Formula & Method & Specific interface energy γi [J m⁻²] \\
\hline
InAlAs₂ (001) with a Pd₃B overlayer & ML-r2SCAN & 0.39 \\
AlSb (110) with a VRh₃ overlayer & ML-r2SCAN & -0.03 \\
Ge (111) with a PdCu overlayer & ML-r2SCAN & -0.46 \\
Ga₂AsSb (001) with a Re₂P overlayer & ML-r2SCAN & 1.37 \\